According to ML-r²SCAN, yttrium calcium silicide (Y2CaSi6) (P6/mmm, #191) has a R(633 nm) of 72.6 %. At the ML-r²SCAN level, scandium yttrium nitride (Sc4YN5) (Immm, #71) shows a R(633 nm) of 27.3 %. According to ML-r²SCAN, CaLa2In9 (P4/mmm) has a R(633 nm) of 77.7 %. According to ML-r²SCAN, the La-Rh-Ga compound La3Rh4Ga4 (Immm, #71) has a R(633 nm) of 56.8 %. At the ML-r²SCAN level, YMgCu2Ga (Imm2) shows a R(633 nm) of 68.2 %. According to ML-r²SCAN, the Ta-Cr-Fe-Mo compound Ta2Cr4FeMo5 (C2/m, #12) has a R(633 nm) of 61.3 %. According to ML-r²SCAN, lithium palladium antimonide (LiPd2Sb) (Amm2, #38) has a R(633 nm) of 53.9 %. At the ML-r²SCAN level, the Ca-In-Ga compound CaIn6Ga2 (Immm, #71) shows a R(633 nm) of 79.9 %. At the ML-r²SCAN level, magnesium gold germanide (Mg2Au8Ge) (Immm, #71) shows a R(633 nm) of 73.1 %. At the ML-r²SCAN level, Ti3SiRhSe7 (F-43m) shows a R(633 nm) of 34.3 %. At the ML-r²SCAN level, MgInGe2 (Pmmn) shows a R(633 nm) of 67.5 %. At the ML-r²SCAN level, PdSc3Ga3 (P63/m) shows a R(633 nm) of 54.6 %.